Machine-learning estimates, not calculations

Formula	Space group	Case	Functional	Remark	Result
alpha-quartz SiO2	P3221	Al on Si's site next to interstitial Li	surrogate HSE06 hybrid DFT	shallow levels aren't counted	(1+/0) level relative to the valence band maximum 0.31 eV
β-Ga2O3	C2/m	interstitial Co next to interstitial O	ML-estimated HSE06 hybrid DFT	-	binding energy of the complex for Fermi level at the host's own trapped hole's level (positive means attraction) -0.59 eV
diamond cubic Si	Fd-3m	Sb on Si's site next to interstitial Cu	ML-predicted HSE06 hybrid DFT	-	binding energy of the complex for neutral defects (positive means attraction) 0.25 eV
α-Al2O3	R-3c	strontium at the aluminum position neighboring beryllium at the aluminum position	estimated HSE06 hybrid DFT	-	binding energy of the complex for (Be_Al-Sr_Al)^× formed from Be_Al^× + Sr_Al^× (positive means attraction) 1.43 eV
HfZrO4	Pc	Na on Zr's site next to Sc on Hf's site, an ordered alloy	ML-HSE06 hybrid DFT	-	binding energy of the complex for Fermi level at the host's own trapped hole's level (positive means attraction) 0.71 eV
4H-SiC	P63mc	Cu on C's site next to vanadium (V, which isn't a vacancy) on Si's site	estimated HSE06 hybrid DFT	-	binding energy of the complex for p-type limit, EF = Ev (positive means attraction) 0.74 eV
baddeleyite-type HfO2	-	vacant oxygen site neighboring iodine at the oxygen position	ML-estimated HSE06 hybrid DFT	-	binding energy of the complex for neutral defects (positive means attraction) 1.31 eV
m-O2Zr	-	copper interstitial neighboring phosphorus at the oxygen position	ML-HSE06 hybrid DFT	-	binding energy of the complex for (P_O-Cu_i)′′ formed from P_O′ + Cu_i′ (positive means attraction) 0.64 eV
diamond-cubic Ge	Fd-3m	Si on Ge's site next to Sn on Ge's site	ML-HSE06 hybrid DFT	-	binding energy of the complex for EF = Ev + Eg/2 (positive means attraction) 0.01 eV
wurtzite AlN	P63mc	C on N's site next to Fe on Al's site	ML-predicted HSE06 hybrid DFT	-	binding energy of the complex for neutral defects (positive means attraction) 0.88 eV
cubic In2O3	-	native oxygen interstitial neighboring carbon at the oxygen position	estimated HSE06 hybrid DFT	shallow levels aren't counted	(5+/4+) level relative to the valence band maximum 0.57 eV
InGaZnO4	P2/m	Ca on Ga's site next to W on In's site, an ordered alloy	ML-estimated HSE06 hybrid DFT	shallow levels aren't counted	(1+/0) level relative to the valence band maximum 2.93 eV
2H-S2W	-	oxygen interstitial neighboring silver at the tungsten position	surrogate HSE06 hybrid DFT	-	binding energy of the complex for (Ag_W-O_i)′′ formed from Ag_W′′ + O_i^× (positive means attraction) 0.29 eV
N2OSi2	Cmc2_1	antisite oxygen on the nitrogen sublattice neighboring cadmium at the silicon position	estimated HSE06 hybrid DFT	-	binding energy of the complex for neutral defects (positive means attraction) 5.61 eV
diamond (C)	-	germanium on a lattice site neighboring bismuth on a lattice site	ML-predicted HSE06 hybrid DFT	-	binding energy of the complex for (Bi_C-Ge_C)^× formed from Bi_C^× + Ge_C^× (positive means attraction) -1.64 eV
BN	F-43m	Mg on B's site next to interstitial C	surrogate HSE06 hybrid DFT	-	binding energy of the complex for (Mg_B-C_i)′′ formed from Mg_B′ + C_i′ (positive means attraction) 0.44 eV
rhombohedral perovskite AlLaO3	-	manganese interstitial neighboring sodium at the lanthanum position	ML-HSE06 hybrid DFT	shallow levels aren't counted	(1+/0) level relative to the valence band maximum 2.19 eV